Estimates, from a fitted model

For each compound: ML-estimated energy gap [eV]; ML-estimated Debye temperature [kelvins]; ML-estimated bulk modulus [gigapascals]
Ce(CuS)3 | 1.27 286 73
SnZr0.4Ti0.6Se3 (Pnma) | 0.70 198 32.2
Sr2ZnSi2GeN6 | 3.92 560 151
Cu2.1Zn0.27Co0.75Sn0.77Si0.2Se4 | 1.12 240 63
Ag2SnS0.3Se2.7 | 0.92 155 40.9
Ag2BaSe4Si | 1.79 178 42.3
Al0.02Ga0.98N | 3.39 632 202
V0.22Mo0.78O2 | 0.76 563 219